Approximate values from a learned model for known or invented materials:

A neutral La monovacancy (V_La) in LaRhCd₂ (#63) (La-rich) was studied in ML-DFT-r2SCAN, where its formation energy equals 3.29 eV. Within ML-r2SCAN+rVV10 with HSE06 band edges, ML InSe in contact with Zn(101̄0) (remark: this method failed a lab check) is found to have an electron barrier of 0.24 eV. K₃Sc₂RhO₆ (#2) was studied in ML-DFT-r2SCAN, where its formation energy equals -2.44 eV per atom. Within ML-r2SCAN+rVV10, amorphous Al₀.₅₈La₀.₃₁Zr₀.₁₁O₀.₈₁N₀.₄₉₇ (remark: a learned potential made the glass) is found to have a formation energy of -2.65 eV/atom. The (001) surface of CdThO₃ (#62) was studied in ML-r2SCAN+rVV10, where its ionization potential equals 5.66 eV. ordered Mg₀.₂₅Zn₂.₇₅Pt (#123) was studied in ML-DFT-r2SCAN, where its plasma frequency equals 6.43 eV. Within ML-r2SCAN0, Sr2CuSn3O6 (I-4) is found to have a static dielectric constant of 13.7. Within ML-DFT-r2SCAN, the (101) surface of Y₂ScGe₃Pd (#47) is found to have a work function of 3.51 eV. Within ML-r2SCAN+rVV10, amorphous Ge68Hf23H9 at 2.238 g/cm³ (remark: a learned potential made the glass) is found to have a Young's modulus of 98 GPa. Within ML-r2SCAN+rVV10 with HSE06 band edges, monoclinic Hf₂Te(001) deposited on trigonal Ge₂Sb₂Te₅(0001) (remark: this method failed a lab check) is found to have an electron barrier of -0.08 eV. AlGaTe₃ (#9) (at 300 K) was studied in ML-r2SCAN+rVV10, where its isotopically pure lattice thermal conductivity equals 3.9 W/(m K). amorphous Si42Te58 was studied in ML-r2SCAN with HSE06's shift (remark: a learned potential made the glass; this method failed a lab check), where its predicted Tauc gap equals 1.20 eV.